{"compound": "calcium indium nitride (Ca6InN5)", "space_group": "No. 193", "system": "interstitial Li atom (Li(i)), growth conditions giving the lowest defect formation energy", "method": "ML-r2SCAN with HSE06 band edges", "remark": "further charges may be stable", "midgap formation energy [eV]": 0.03}
{"compound": "Ba2SnTe2Se2", "space_group": "No. 11", "system": "substitutional Gd impurity at the Sn site (GdSn), growth conditions giving the lowest defect formation energy", "method": "ML-r2SCAN+rVV10 with HSE06 band edges", "remark": "further charges may be stable", "midgap formation energy [eV]": 1.32}
{"compound": "GaIn2Sb3", "space_group": "Cc", "system": "Te on Sb's site, in the growth that favours it most", "method": "ML-r2SCAN+rVV10 with HSE06 band edges", "remark": "further charges may be stable", "midgap formation energy [eV]": 0.25}
{"compound": "KBiTi2O6", "space_group": "R3", "system": "Ti on Bi's site, in the growth that favours it most", "method": "ML-r2SCAN with HSE06 band edges", "remark": "further charges may be stable", "midgap formation energy [eV]": 0.72}
{"compound": "orthorhombic Sc₂S₃", "space_group": "Fddd, no. 70", "system": "Sm atom occupying a Sc lattice site, under the most favorable growth conditions for the defect", "method": "ML-r2SCAN with HSE06 band edges", "remark": "further charges may be stable", "midgap formation energy [eV]": 0.52}
{"compound": "RaLa2O4", "space_group": "Fd-3m", "system": "interstitial O, in the growth that favours it most", "method": "ML-r2SCAN with HSE06 band edges", "remark": "further charges may be stable", "midgap formation energy [eV]": 0.77}
{"compound": "magnesium metagermanate (MgGeO3)", "space_group": "No. 88", "system": "Ge-on-Mg antisite defect (GeMg), growth conditions giving the lowest defect formation energy", "method": "ML-r2SCAN with HSE06 band edges", "remark": "further charges may be stable", "midgap formation energy [eV]": -0.39}
{"compound": "BiSb3S6", "space_group": "No. 160", "system": "Sb monovacancy (VSb), growth conditions giving the lowest defect formation energy", "method": "ML-r2SCAN+rVV10 with HSE06 band edges", "remark": "further charges may be stable", "midgap formation energy [eV]": 0.25}